Rough figures, taken from calculations and perturbed at random

According to approximate HSE06, Ti on the Hf sublattice as a nearest neighbour of Ga at a site normally held by Hf in HfZrO4 (space group Pc) (an ordered alloy) (remark: some electrons of Ga_Hf–Ti_Hf(-4) may be the host's own; the host may rearrange around Ga_Hf–Ti_Hf(-4)) has a transition level below conduction band (-3/-4) of -0.58 eV.